# Predictions of a model fitted to DFT for real and hypothetical materials

## SrMgCr2F7 (space group P-1, triclinic)
ML-DFT (r2SCAN) results
distance to the next valence band of its spin: 0.107 eV

## Ca3Fe3AsP2O15 (space group Pma2, orthorhombic)
ML-r2SCAN+U+rVV10 results
distance to the next valence band of its spin: 0.010 eV

## Gd4Ga3Fe3S8O8 (space group Cm, monoclinic)
ML-r2SCAN+U results
distance to the next valence band of its spin: 0.184 eV

## RbPuPb2Br8 (space group P-1)
ML-r2SCAN+rVV10 results
distance to the next valence band of its spin: 0.140 eV

## CdMn2Br6 (space group C2/m, monoclinic)
ML-r2SCAN+U+rVV10 results
distance to the next valence band of its spin: 0.008 eV

## Be3Ni4Ge3O12Se (space group P-43n, cubic)
ML-r2SCAN+U results
distance to the next valence band of its spin: 0.000 eV

## YFe2SnP4O12 (space group P3, trigonal)
ML-DFT (r2SCAN) results
distance to the next valence band of its spin: 0.310 eV

## Cs2Sb2MnS5 (space group Cm, monoclinic)
ML-r2SCAN+rVV10 results
distance to the next valence band of its spin: 0.076 eV

## BaLaPuO6 (space group P-31c, trigonal)
ML-r2SCAN+U results
distance to the next valence band of its spin: 0.009 eV

## KCoF3 (space group Imma)
ML-r2SCAN+U results
distance to the next valence band of its spin: 0.005 eV

## CsSr3RuO6 (space group R-3c, rhombohedral)
ML-DFT (r2SCAN) results
distance to the next valence band of its spin: 0.000 eV

## Co2Nb3VO12 (space group Pc)
ML-r2SCAN+U results
distance to the next valence band of its spin: 0.009 eV